formula, theory, remark, energy of formation from the elements [eV per atom]
"a-Te–Hf–Ti–O (12.3 at.% Te, 12 at.% Hf, 9 at.% Ti and 66.7 at.% O)", ML-r2SCAN+rVV10, a learned potential made the glass, -2.63
"a-Hf–Nb–O (23.3 at.% Hf, 8.6 at.% Nb and 68.1 at.% O)", ML-r2SCAN+rVV10, a learned potential made the glass, -3.48
"a-Si–Al–B–Ca–O–N (21.3 at.% Si, 9.6 at.% Al, 6.7 at.% B, 4.2 at.% Ca, 32.6 at.% O and 25.6 at.% N)", ML-r2SCAN+rVV10, a learned potential made the glass, -2.13
a-GaGeSe (atomic ratio Ga:Ge:Se = 29:31:40), ML-r2SCAN+rVV10, a learned potential made the glass, -0.29
amorphous Mo oxide, ML-r2SCAN+rVV10, a learned potential made the glass, -2.22
amorphous H29N34B15Si22 at 2.492 g/cm³, ML-r2SCAN+rVV10, a learned potential made the glass, -0.61
a-SbTeS (atomic ratio Sb:Te:S = 46:41:13), ML-r2SCAN+rVV10, a learned potential made the glass, -0.01
"a-Bi–Zr–Ba–O (25.1 at.% Bi, 10.1 at.% Zr, 3.5 at.% Ba and 61.3 at.% O)", ML-r2SCAN+rVV10, a learned potential made the glass, -2.12
amorphous W96Si4 at 3.450 g/cm³, ML-r2SCAN+rVV10, a learned potential made the glass, 0.57
TaSi metallic glass (atomic ratio Ta:Si = 89:11), ML-DFT-r2SCAN, a learned potential made the glass, 0.02
"a-Zr–Hf–Mg–O (24.7 at.% Zr, 5.6 at.% Hf, 4.5 at.% Mg and 65.2 at.% O)", ML-r2SCAN+rVV10, a learned potential made the glass, -3.61
amorphous Sc49Tl51 at 2.065 g/cm³, ML-r2SCAN+rVV10, a learned potential made the glass, -0.21